Estimated by a model fitted to DFT

According to estimated HSE, the (Cuᵢ–B_C) defect complex in 4H-SiC has a pairing energy (> 0 is attractive) for (B_C–Cuᵢ)⁰ from B_C⁻ + Cuᵢ⁺ of 1.19 eV.
At the surrogate r²SCAN level, Moᵢ migration in β-Ga₂O₃ in C2/m, monoclinic (triply positive) shows a migration barrier of 1.45 eV.
At the ML-predicted HSE level, the (S_O–P_Si) defect complex in quartz (SiO₂) in P3₂21, trigonal shows a pairing energy (> 0 is attractive) for neutral pair from neutral constituents of 0.74 eV.
According to ML-estimated HSE, the (Y_Al–W_Al) defect complex in sapphire (Al₂O₃) (remark: shallow levels aren't counted) has a (-/2-) CTL below the CBM of 0.87 eV.
At the estimated HSE level, the (Laᵢ–B_La) defect complex in rhombohedral perovskite LaAlO₃ shows a pairing energy (> 0 is attractive) for (B_La–Laᵢ)⁰ from B_La²⁻ + Laᵢ²⁺ of 3.51 eV.
According to ML-predicted HSE, Bi on Si's site next to interstitial Cl in diamond cubic Si in Fd-3m has a pairing energy (> 0 is attractive) for neutral pair from neutral constituents of 0.58 eV.
According to ML-estimated HSE, Luᵢ migration in monoclinic HfO₂ in P2₁/c, monoclinic (triply positive) has a migration barrier of 2.28 eV.
At the ML-estimated HSE level, Te on N's site next to interstitial Be in wurtzite AlN in P63mc (remark: shallow levels aren't counted) shows a (0/-) CTL above the VBM of 5.49 eV.
According to estimated HSE, the (Ti_Be–P_O) defect complex in wurtzite BeO in P6₃mc, hexagonal has a pairing energy (> 0 is attractive) for neutral pair from neutral constituents of 3.97 eV.
According to ML-predicted HSE, the (Cuᵢ–Si_Sn) defect complex in rutile SnO₂ (remark: shallow levels aren't counted) has a (3+/2+) CTL above the VBM of 0.23 eV.
At the ML-HSE level, the (Cᵢ–Ga_Sn) defect complex in alpha-SnO in P4/nmm, tetragonal shows a pairing energy (> 0 is attractive) for (Ga_Sn–Cᵢ)⁺ from Ga_Sn⁻ + Cᵢ²⁺ of 1.22 eV.
At the estimated HSE level, the (Se_O–Nb_Ti) defect complex in rutile (TiO₂) (remark: shallow levels aren't counted) shows a (+/0) CTL above the VBM of 3.08 eV.
According to ML-HSE, the (Mn_Zr–C_O) defect complex in monoclinic ZrO₂ in P2₁/c, monoclinic has a pairing energy (> 0 is attractive) for (C_O–Mn_Zr)⁵⁺ from C_O⁶⁺ + Mn_Zr⁻ of 2.35 eV.
At the ML-HSE level, a vacancy of O next to interstitial Ni in hexagonal La2O3 in P-3m1 shows a pairing energy (> 0 is attractive) for neutral pair from neutral constituents of 0.62 eV.
According to surrogate HSE, the (Ga_P–C_In) defect complex in zinc-blende InP has a pairing energy (> 0 is attractive) for (C_In–Ga_P)⁻ from C_In⁺ + Ga_P²⁻ of 1.66 eV.
According to ML-estimated HSE, the (Ga_In–Al_Ga) defect complex in InGaZnO₄ in P2/m, monoclinic (chemically ordered alloy) (remark: shallow levels aren't counted) has a (+/0) CTL above the VBM of 0.11 eV.
According to surrogate HSE, the (Mnᵢ–C_N) defect complex in Si₂N₂O in Cmc2₁, orthorhombic (remark: shallow levels aren't counted) has a (-/2-) CTL above the VBM of 6.38 eV.
At the ML-HSE level, the (Feᵢ–Lu_Si) defect complex in zircon-type ZrSiO₄ shows a pairing energy (> 0 is attractive) for (Lu_Si–Feᵢ)²⁺ from Lu_Si⁻ + Feᵢ³⁺ of 1.78 eV.
At the ML-predicted HSE level, the (Mg_Hf–Cu_Hf) defect complex in HfZrO₄ in Pc, monoclinic (chemically ordered alloy) (remark: shallow levels aren't counted) shows a (3-/4-) CTL above the VBM of 2.23 eV.
At the surrogate HSE level, the (Y_Zn–Ca_Zn) defect complex in wurtzite ZnO in P6₃mc, hexagonal shows a pairing energy (> 0 is attractive) for Fermi level at the conduction band minimum of 0.01 eV.
At the ML-r²SCAN level, Nbᵢ migration in zinc-blende BAs in F4̄3m, cubic (doubly positive) shows a migration barrier of 2.99 eV.
According to ML-estimated HSE, the (Naᵢ–Nᵢ) defect complex in zinc-blende GaAs has a pairing energy (> 0 is attractive) for neutral pair from neutral constituents of 1.47 eV.
At the estimated HSE level, C on B's site next to Zn on B's site in h-BN in P63/mmc (remark: shallow levels aren't counted) shows a (+/0) CTL above the VBM of 0.61 eV.
According to ML-r²SCAN, diffusion of the P_As-v_As complex in zinc-blende AlAs in F4̄3m, cubic (singly negative) has a migration barrier of 2.5 eV.
According to estimated HSE, interstitial C next to interstitial Na in C in Fd-3m (remark: shallow levels aren't counted) has a (0/-) CTL above the VBM of 3.5 eV.
At the surrogate HSE level, La on Ga's site next to interstitial N in wurtzite GaN in P63mc shows a pairing energy (> 0 is attractive) for Fermi level in the middle of the gap of -0.01 eV.
At the surrogate HSE level, the (Zr_Si–Y_Si) defect complex in β-Si₃N₄ in P6₃/m, hexagonal shows a pairing energy (> 0 is attractive) for Fermi level in the middle of the gap of 0.04 eV.